Estimates, from a fitted model

# ML-estimated melting point [kelvin]; ML-estimated enthalpy of formation [eV/atom]; ML-estimated volume per atom [Å³/atom]; ML-estimated thermal conductivity [W/(m K)]; ML-estimated highest phonon frequency [cm⁻¹]
InLiHNO5 (P43212) = 760 -1.2 10.5 1.75 2362
ScBi3 = 900 -0.40 28 16.1 153
Te3H2O10 = 880 -1.0 11.5 6.4 1987
Tl3Se3Sb = 620 -0.35 30 0.318 204
Sr4ScSbO8 = 2200 -3.1 14.3 1.83 712
Rh8In9Ca26 = 1000 -0.48 28 15.9 212
Ga3DyCl12 = 470 -1.7 29 0.90 415
Sr14Si19 = 1400 -0.46 26 4.57 415
Tl2Mn5 = 1200 0.06 17.1 5.6 222
BaP3 = 1400 -0.79 25 1.96 462
TiZn5 (F-43m) = 1100 -0.18 15.3 25.7 280
Ge9Ni2 (Pc) = 730 -0.10 16.8 27.8 252
Ga2Ba2O5 = 1800 -2.7 16.1 2.66 756
Fe7Cr6Cs8S22 = 1300 -1.1 26 1.41 426
Cs3Sc2Br9 = 1000 -2.1 35 0.56 255
Gd3CeB4O12 (R32) = 1800 -3.4 11.8 3.61 1283